# Machine-learning estimates for possibly hypothetical materials

Formula  Symmetry  Functional  Phonon free energy F_ph(1000 K) [meV per atom]
LaNi2Si2  I4/mmm  ML-DFT-r2SCAN  -352